Estimates for ideal, clean interfaces

formula, theory, W_sep [J m⁻²]
Fm-3m BaO(100) on Fm-3m Rb2SnCl6(110), ML-estimated r²SCAN+rVV10, 0.22